ML estimates for possibly hypothetical materials (not first-principles results):

At the ML-r²SCAN+rVV10 level, Sc4PTe3 (I4/mmm) shows a minimum plasma frequency of 2.0 eV.